Predictions of a model fitted to DFT for real and hypothetical materials (not first-principles results)

[ML-DFT-HSE06] monoclinic InGeHI2Cl3 in P2_1, No. 4: predicted direct gap Eg^dir = 2.98 eV
[ML-r2SCAN+rVV10] SbAs3O6 in P21: predicted direct gap Eg^dir = 3.72 eV
[ML-DFT-HSE06] tetragonal RbSr2YF8 in I-4m2, No. 119: predicted direct gap Eg^dir = 9.09 eV
[ML-r2SCAN+rVV10] HgCd2Te2S in Imm2: predicted direct gap Eg^dir = 0.54 eV
[ML-r2SCAN+rVV10] triclinic Se7H8N2S8 in P-1, No. 2: predicted direct gap Eg^dir = 1.84 eV
[ML-DFT-HSE06] tetragonal MgGa2GeN4 in P-42m, No. 111: predicted direct gap Eg^dir = 3.20 eV
[ML-HSEsol] MgCd2GaTe4 in P1: predicted direct gap Eg^dir = 1.22 eV
[ML-DFT-HSE06] Li3TaSe4 in I-43m: predicted direct gap Eg^dir = 2.08 eV
[ML-r2SCAN+rVV10] orthorhombic ErP3O9 in C222_1, No. 20 (remark: 4f levels left out): predicted direct gap Eg^dir = 6.46 eV
[ML-DFT-HSE06] monoclinic Rb2CuVO4 in C2/m, No. 12: predicted direct gap Eg^dir = 3.88 eV
[ML-DFT-HSE06] tetragonal PbAs2S4 in P4/nbm, No. 125: predicted direct gap Eg^dir = 2.25 eV
[ML-DFT-HSE06] monoclinic BeCa5Se6 in C2/m, No. 12: predicted direct gap Eg^dir = 3.27 eV